Machine-learned estimates follow: all values approximate what the named method would give, and none is a calculation or measurement. Some random noise has been added.

The estimated HSE06 incremental interstitial binding energy for Si containing interstitial Ru attached to a dopant-vacancy complex of composition Ge3V (remark: all defects neutral) is 4.12 eV.
Turning to one Fe atom in an interstitial position at the interface of amorphous Y2Zr2O7 on Si3Ge(001) (remark: an idealized interface; a learned potential made the glass), the estimated r2SCAN energy of segregation (dopant at the optimal interface site minus dopant in the semiconductor) amounts to -0.7 eV.
Next is one Na atom in an interstitial position directly beside Sr on the In sublattice in zinc-blende InP, where estimated HSE06 puts the pair binding energy (neutral charge states, negative if unbound) at 1.6 eV.
When the BaGe6/Si(110) interface with As substituting for Si (remark: an idealized interface) is treated with estimated r2SCAN, the interface segregation energy (lowest-energy interface site minus semiconductor bulk site) is -1.1 eV.
What does estimated HSE06 give for the defect binding energy (pair and separate parts all uncharged, positive means bound) of one Au atom in an interstitial position and the In_Si substitutional defect side by side in SiGe, ordered as zinc blende (the real alloy is random)? about 0.9 eV.
Next is the 1NN complex of the Zn interstitial with a single Ta atom replacing Ge in SiGe, ordered as zinc blende (the real alloy is random), where estimated HSE06 puts the neutral-pair binding energy (positive when the pair is more stable than its separate neutral parts) at 1.2 eV.
Q: What is the estimated HSE06 binding energy (separated minus paired, all defects neutral) for the nearest-neighbour pair of Mn occupying one Ge site and Zn on a host lattice site in Ge? A: 0.22 eV.
[estimated r2SCAN] The bulk-to-interface segregation energy for an interface between TaRu and Ge(001) containing Mg on a host lattice site (remark: an idealized interface) is -2.6 eV.
Here the neutral complex binding energy for the O-on-Si substitution next to the W-on-Si substitution in Si is given by estimated HSE06 as 2.2 eV.
Checked the estimated r2SCAN solute segregation energy (energy with the dopant at its preferred interface site less that with it in the semiconductor) for the Mn_i defect at the interface of SiGe(110) with an overlayer of V3Ge (remark: an idealized interface) and got -2.3 eV.
System: the nearest-neighbour configuration of substitutional Hf on the Zn site and a single Zn vacancy in zinc-blende ZnTe; functional: estimated HSE06; binding energy (neutral pair relative to its separate neutral parts, positive if bound): 2.5 eV.
Note that the estimated r2SCAN best-site segregation energy (interface minus semiconductor interior) for a single Ni interstitial at the boundary between Ge(001) and a film of YPd3 (remark: an idealized interface) is about -0.96 eV.
Checked the estimated HSE06 total neutral-cluster binding energy for the GaPV cluster in silicon and got 3.1 eV.
